Output of a DFT surrogate

When PtS2 (platinum(IV) sulfide) (P2_1/c) is calculated with ML-r²SCAN, the mean linear thermal expansion at 300 K is 7.4 ppm/K. When FeCuB (P2_1/m) is calculated with ML-r²SCAN+rVV10, the estimated band gap is 0.00 eV. We ran ML-r²SCAN+rVV10 with HSE06 band edges on Tl(0001) on TiO2-ended BaTiO3(001) (cubic perovskite structure) and found that its electron barrier is -0.03 eV. We ran ML-r²SCAN on a dilute Te impurity in Zr (zirconium) (P6_3/mmc) and found that its heat of solution from its element is -1.09 eV. When amorphous Si0.8In0.2O1.9 on Ge7Sn is calculated with ML-r²SCAN with hybrid band edges (remark: a learned potential made the glass; this method failed a lab check), the electron barrier is 2.86 eV. When S dissolved in Cu at 750 K is calculated with ML-r²SCAN, the free energy of segregation to grain boundaries is -0.95 eV. We ran ML-r²SCAN with HSE06 band edges on a film of TiB on ZnO (0001) (remark: this method failed a lab check) and found that its electron barrier is -0.65 eV. When a hexagonal Nb3S4 (10-10)/chalcopyrite-type CuPN2 (101) stack is calculated with ML-r²SCAN+rVV10 with HSE06 band edges (remark: this method failed a lab check), the electron barrier is 1.90 eV. We ran ML-r²SCAN on La3Sc3Al5RhO18 (P-1) and found that its bulk modulus is 184 GPa. We ran ML-r²SCAN+rVV10 with HSE06 band edges on tetragonal Bi2O2Se (103)/monoclinic HfSe3 (001) and found that its valence offset (film less substrate) is 0.19 eV. When amorphous Ta59Zr23La18 oxide is calculated with ML-r²SCAN+rVV10 (remark: a learned potential made the glass), the formation energy is -3.33 eV/atom. We ran ML-r²SCAN on Na3TaTl3ZnCo (Cmcm) and found that its shear modulus is 15.1 GPa. When Na2LiAlGa2Te6 (P2_1/c) is calculated with ML-r²SCAN, the mean lattice thermal conductivity with one isotope of each element at 300 K by the Boltzmann equation in r2SCAN is 0.47 W/(m K). When a-Ge-S (48 at.% S, balance Ge) is calculated with ML-r²SCAN+rVV10 (remark: a learned potential made the glass), the density is 3.73 g/cm³. We ran ML-r²SCAN+rVV10 on CaMgIn2Cl6 (P-1) and found that its shear modulus is 9.9 GPa. When ML ZrS3 on a Cu3Au (111) electrode is calculated with ML-r²SCAN+rVV10 with HSE06 band edges (remark: this method failed a lab check), the electron barrier is 0.12 eV.